Machine-learning estimates for materials that may not exist (not first-principles results)

| Compound | Symmetry | Functional | Bulk resistivity × electron mean free path [×10⁻¹⁶ Ω m²] |
|---|---|---|---|
| SrMg2Zn2 | #12 | ML-r²SCAN | 13.6 |
| Ga2Fe4CoGe | #129 | ML-r²SCAN | 11.5 |
| IrRh2Zn | #123 | ML-r²SCAN | 6.9 |
| Pu5AgSn2 | I4/mcm | ML-r²SCAN | 38.1 |
| BaMg3Zn4Ir4Au4 | #26 | ML-r²SCAN | 21.3 |
| Sc2Ru3Al | Cmmm | ML-r²SCAN | 8.8 |
| Ni3GeS5 | I4/m | ML-r²SCAN+rVV10 | 51.7 |
| BaY3Ga6Pd2 | #25 | ML-r²SCAN | 22.1 |